Estimated by a model fitted to DFT

formula	functional	remark	result
cubic YB₆ (111) with a cubic DyH₂ (111) overlayer	surrogate r2SCAN+rVV10	-	work of separation (WoS) 1.7 J m-2
cubic CoSi (100) with a trigonal Ta₂C (0001) overlayer	surrogate r2SCAN+rVV10	-	work of separation (WoS) 4.8 J m-2
cubic FeS₂ (100) with a cubic TaN (100) overlayer	surrogate r2SCAN+rVV10	this method failed a lab check: work of separation	work of separation (WoS) 1.5 J m-2
cubic CsPbBr₃ (100) with a tetragonal Mo₂N (001) overlayer	surrogate r2SCAN+rVV10	this method failed a lab check: work of separation	work of separation (WoS) 1 J m-2
Pm-3m TlCl(100) on P-4m2 InGaP2(112) [zincblende (110)]	surrogate r2SCAN+rVV10	-	work of separation (WoS) 0.4 J m-2
I-42m V3S(100) on I4/mcm Ta2Ni(110)	surrogate r2SCAN+rVV10	-	work of separation (WoS) 4.6 J m-2
orthorhombic CaAg (010) with a cubic V₃Sb (110) overlayer	surrogate r2SCAN+rVV10	-	work of separation (WoS) 2.1 J m-2
Fm-3m TmN(100) on P42/mnm SnO2(100)	surrogate r2SCAN+rVV10	-	work of separation (WoS) 1.1 J m-2
orthorhombic Y₃Ge₅ (001) with a tetragonal PdHg (110) overlayer	surrogate r2SCAN+rVV10	-	work of separation (WoS) 1.9 J m-2
monoclinic ZrTe₃ (001) with a cubic LaRu₂ (100) overlayer	surrogate r2SCAN+rVV10	-	work of separation (WoS) 1.8 J m-2
Fe (110)/N-terminated Ta₂N (0001) interface	surrogate r2SCAN+rVV10	this method has passed no lab check, and failed one on pairs that react	interfacial cleavage energy 3.3 J m-2
cubic Al (100) with a cubic Pd₁₃Te₃ (100) overlayer	surrogate r2SCAN+rVV10	-	work of separation (WoS) 4 J m-2
cubic SrCl₂ (111) with a trigonal GaPO₄ (0001) overlayer	surrogate r2SCAN+rVV10	-	work of separation (WoS) 1.1 J m-2
cubic AgI (110) with a tetragonal IrO₂ (110) overlayer	surrogate r2SCAN+rVV10	this method failed a lab check: work of separation	work of separation (WoS) 1.2 J m-2
Pbam Y4C5(110) on P-3m1 SrMg2As2(0001)	surrogate r2SCAN+rVV10	this method failed a lab check: work of separation	work of separation (WoS) 1.1 J m-2
Fm-3m ScS(100) on I-42m Cu2ZnGeS4(110)	surrogate r2SCAN+rVV10	this method failed a lab check: work of separation	work of separation (WoS) 0.6 J m-2
P63/mmc Ru(0001) on Pnma GdGaO3(110)	surrogate r2SCAN+rVV10	this method failed a lab check: work of separation	work of separation (WoS) 1.7 J m-2
cubic RuAl (110) with a hexagonal YGa₂ (10-11) overlayer	surrogate r2SCAN+rVV10	-	work of separation (WoS) 3.1 J m-2
Cd (0001)/tungsten carbide-structured TaN (10−10) interface	surrogate r2SCAN+rVV10	this method has passed no lab check, and failed one on pairs that react	interfacial cleavage energy 1 J m-2
cubic Mg₂Ge (110) with a cubic V₃Si (100) overlayer	surrogate r2SCAN+rVV10	this method failed a lab check: work of separation	work of separation (WoS) 2.2 J m-2
P63/mmc Cr2AlC(0001) on P63/mmc Nb4AlC3(0001)	surrogate r2SCAN+rVV10	-	work of separation (WoS) 5.3 J m-2
trigonal Co₂AlSi₂ (11-20) with a cubic RhSi (110) overlayer	surrogate r2SCAN+rVV10	-	work of separation (WoS) 3.3 J m-2
P42/mnm ZnF2(110) on I4/mmm Ca4As2O(001)	surrogate r2SCAN+rVV10	-	work of separation (WoS) 1 J m-2
I41md TaP(101) on P-6m2 WC(10-10)	surrogate r2SCAN+rVV10	-	work of separation (WoS) 3.3 J m-2
cubic LaRu₂ (100) with an orthorhombic PtSi (011) overlayer	surrogate r2SCAN+rVV10	-	work of separation (WoS) 3.4 J m-2
cubic CoAl₂O₄ (110) with a cubic NbRh₃ (110) overlayer	surrogate r2SCAN+rVV10	this method failed a lab check: work of separation	work of separation (WoS) 2.4 J m-2
cubic ZrW₂ (100) with a cubic LaBi (100) overlayer	surrogate r2SCAN+rVV10	-	work of separation (WoS) 2.1 J m-2
tetragonal Si₃Ge (110) [diamond structure (100)] with a tetragonal In (110) overlayer	surrogate r2SCAN+rVV10	this method failed a lab check: work of separation	work of separation (WoS) 1.8 J m-2
Al₃Sc (111)/Nb-terminated Nb₂AlC (0001) interface	surrogate r2SCAN+rVV10	this method has passed no lab check, and failed one on pairs that react	interfacial cleavage energy 3.9 J m-2
Pnma ZrPtGe(001) on Im-3m V(110)	surrogate r2SCAN+rVV10	-	work of separation (WoS) 4.5 J m-2
orthorhombic HfGe₂ (021) with a cubic CoSi₂ (110) overlayer	surrogate r2SCAN+rVV10	-	work of separation (WoS) 2.2 J m-2
Rh (001)/CoSi₂ (111) interface	surrogate r2SCAN+rVV10	this method has passed no lab check, and failed one on pairs that react	interfacial cleavage energy 4.9 J m-2